Formula & Space group & Functional & Elastic constant C11 [GPa] \\
\hline
Sr₂LiEuO₄ & P4/mmm, tetragonal & ML-DFT-r2SCAN & 173 \\